Values estimated by a neural network for possibly hypothetical materials (not first-principles results):

A bismuth-on-calcium antisite defect in CaBi2O4 (No. 14) was studied in ML-r2SCAN with HSE06 band edges (remark: further charges may be stable), where its transition level below conduction band (0/-1) equals 0.5 eV.
Pt on Ge's site in Ru2Ge3 (Pbcn) was studied in ML-DD-RSH-CAM (remark: further charges may be stable), where its transition level below conduction band (0/-1) equals 0.4 eV.